Surrogate-model predictions

Task: estimate the surrogate r²SCAN+rVV10 result for F-43m AlSb(110) on I-42d CdSnAs2(101).
Answer: work of separation (WoS) 0.84 J/m2

Q: What does surrogate r²SCAN+rVV10 give for the C15 NdPt2 (110)/orthorhombic HfGeTe4 (010) interface (remark: this method failed a lab check: work of separation)?
A: The work of separation (WoS) is 1.41 J/m2.

Task: estimate the surrogate r²SCAN+rVV10 result for the cubic ZrRh3 (100)/orthorhombic SrNbO3 (010) interface.
Answer: work of separation (WoS) 3.21 J/m2

Q: What does surrogate r²SCAN+rVV10 give for Pnma SrZnO2(100) on P63/mmc TlInS2(0001)?
A: The work of separation (WoS) is 0.32 J/m2.